Predictions of a model fitted to DFT for possibly hypothetical materials

rhombohedral Ca$_4$MnO$_5$ in R$\bar{3}$m | ML-r2SCAN + spin-orbit coupling | r2SCAN gap with the coupling: 3.04 eV
orthorhombic RbCaBrCl$_2$ in Cmcm | ML-r2SCAN + spin-orbit coupling | r2SCAN gap with the coupling: 5.40 eV
K2AgInCl6 in Fm-3m | ML-r2SCAN + spin-orbit coupling | r2SCAN gap with the coupling: 1.47 eV
rhombohedral C$_8$H$_7$BrO$_3$ in R3m | ML-r2SCAN + spin-orbit coupling | r2SCAN gap with the coupling: 3.44 eV
trigonal Pb$_2$O$_2$(CN$_2$) in P$\bar{3}$m1 | ML-r2SCAN + spin-orbit coupling | r2SCAN gap with the coupling: 2.27 eV
TeBr3Cl in P-4c2 | ML-r2SCAN + spin-orbit coupling | r2SCAN gap with the coupling: 1.97 eV
cubic ThNH in F$\bar{4}$3m | ML-r2SCAN + spin-orbit coupling | r2SCAN gap with the coupling: 2.66 eV
monoclinic ordered Na$_{0.5}$Cs$_{0.5}$LaTe$_2$ in P2/m | ML-r2SCAN + spin-orbit coupling | r2SCAN gap with the coupling: 1.46 eV
MnBiAsSeI2 in Pm | ML-r2SCAN + spin-orbit coupling | r2SCAN gap with the coupling: 0.89 eV
monoclinic H$_{20}$C$_{19}$IN$_5$O$_6$ in Cc | ML-r2SCAN + spin-orbit coupling | r2SCAN gap with the coupling: 2.00 eV
C12H26Sr6O8 in P-1 | ML-r2SCAN + spin-orbit coupling | r2SCAN gap with the coupling: 5.09 eV
monoclinic IN$_4$ in C2/c | ML-r2SCAN + spin-orbit coupling | r2SCAN gap with the coupling: 2.01 eV
Mg2TiSiN4 in Pmn21 | ML-r2SCAN + spin-orbit coupling | r2SCAN gap with the coupling: 3.14 eV
orthorhombic K$_2$Se$_3$ in Fddd | ML-r2SCAN + spin-orbit coupling | r2SCAN gap with the coupling: 1.04 eV
monoclinic C$_5$H$_{11}$NO$_2$Mo in C2/m | ML-r2SCAN + spin-orbit coupling | r2SCAN gap with the coupling: 3.05 eV
Y2HfSe5 in Pnma | ML-r2SCAN + spin-orbit coupling | r2SCAN gap with the coupling: 1.17 eV
tetragonal Cs$_2$CaH$_4$ in I4/mmm | ML-r2SCAN + spin-orbit coupling | r2SCAN gap with the coupling: 3.47 eV
triclinic Lu$_2$Ti$_2$O$_7$ in P$\bar{1}$ | ML-r2SCAN + spin-orbit coupling | r2SCAN gap with the coupling: 3.61 eV
orthorhombic CsLu$_2$AgS$_4$ in Cmcm | ML-r2SCAN + spin-orbit coupling | r2SCAN gap with the coupling: 1.72 eV
orthorhombic SrMg$_2$MoN$_4$ in Pmn2$_1$ | ML-r2SCAN + spin-orbit coupling | r2SCAN gap with the coupling: 3.02 eV
monoclinic K$_2$CdPtO$_4$ in P2/m | ML-r2SCAN + spin-orbit coupling | r2SCAN gap with the coupling: 1.17 eV
K2Ac2Zr3O10 in I4/mmm | ML-r2SCAN + spin-orbit coupling | r2SCAN gap with the coupling: 3.89 eV
rhombohedral Li$_8$PbO$_6$ in R$\bar{3}$ | ML-r2SCAN + spin-orbit coupling | r2SCAN gap with the coupling: 3.05 eV
tetragonal BeZnSi$_2$As$_4$ in I$\bar{4}$ | ML-r2SCAN + spin-orbit coupling | r2SCAN gap with the coupling: 1.33 eV